ML estimates for real and hypothetical materials (not simulated directly)

At the ML-r²SCAN level, Sr4LaYF14 (P-3m1) shows a CBM effective mass of 43 mₑ.

At the ML-r2SCAN+rVV10 level, I20H12W2HgN2 (P2/c) shows a CBM effective mass of 1.99 mₑ.

According to ML-r²SCAN, RbNa2Al2Tl3Cl12 (Fm-3m) has a CBM effective mass of 0.80 mₑ.

At the ML-r2SCAN+rVV10, without spin-orbit coupling, over all directions level, YHfSbO6 (P312) shows a CBM effective mass of 0.59 mₑ.

At the ML-r2SCAN+rVV10 level, Ag3SbS4 (Pmn21) shows a CBM effective mass of 0.161 mₑ.

At the ML-r2SCAN+rVV10 level, InOTaBr2 (C2/m) shows a CBM effective mass of 0.81 mₑ.

According to ML-HSE06 with spin-orbit coupling where it matters, over all directions, Tb3CuSnSe7 (P63) has a CBM effective mass of 0.47 mₑ.

According to ML-r2SCAN, over all directions, Hf2ZrO6 (P-31m) has a CBM effective mass of 1.20 mₑ.